ML estimates (not first-principles results):

crystal; space group; system; method; remark; defect formation energy with EF halfway between the VBM and CBM [eV]
ScSiTe3; P-31m; interstitial H atom, growth conditions most conducive to defect formation; ML-r²SCAN+rVV10 with HSE06 band edges; further charges may be stable; 1.61